Sr7Th7Sb14Ru11O40 in #11 was studied in ML-r²SCAN, where its bulk modulus K equals 117 GPa. WO3(001) covered by YCuS2(100) was studied in ML-r2SCAN+rVV10 with HSE06 band edges, where its valence-band offset (YCuS2 minus WO3) equals 1.89 eV. Ba6La2AlInP8 in #160 was studied in ML-r²SCAN, where its clamped-ion permittivity ε_∞ computed with the r2SCAN functional equals 8.7. Mg on Sc's site in ScBO3 in R-3c was studied in ML-r2SCAN with HSE06 band edges (remark: further charges may be stable), where its acceptor ionization energy (-1/0) equals 1.28 eV. CuKAsS4(110) in #82 (from the bulk band edges) was studied in ML-HSE, where its VBM depth below vacuum equals 6.05 eV. BaZn2Sn2O7 in #139 was studied in ML-r²SCAN (remark: without LO-TO splitting), where its maximum zone-center phonon frequency (no LO-TO splitting) equals 698 cm-1. Within an ML model of the study of a defect (r2SCAN, against HSE06's band edges), Al on the Si site in SiC in #186 (remark: further charges may be stable) is found to have a defect formation enthalpy at mid-gap E_F under the growth conditions most favourable to the defect of 0.67 eV. Within ML-r²SCAN, a neutral missing N atom in Mg2TaN3 in #63 (N-rich) is found to have a formation enthalpy of 3.55 eV.